Surrogate-model predictions

Task: estimate the surrogate HSE06 result for In on Zr's site next to Si on Zr's site in monoclinic ZrO2.
Answer: pair binding energy (In_Zr(-1) + Si_Zr(-2) → In_Zr–Si_Zr(-3)) -0.1 eV

Task: estimate the surrogate HSE06 result for the Ga_Al-Cr_i pair in α-Al2O3.
Answer: binding energy (attraction positive) for Ga_Al(0) + Cr_i(+3) → Ga_Al–Cr_i(+3) 0.11 eV

Task: estimate the ML-predicted HSE06 result for the Mg_C-Zr_Si pair in 4H-SiC.
Answer: binding energy, neutral complex from neutral partners 1.07 eV

Q: What does surrogate HSE06 give for a single Pt atom replacing Ge paired with Sn at a site normally held by Ge at nearest-neighbour distance in zinc-blende SiGe [F-43m] (an ordered alloy)?
A: The pair binding energy at total charge +1 is 0.09 eV.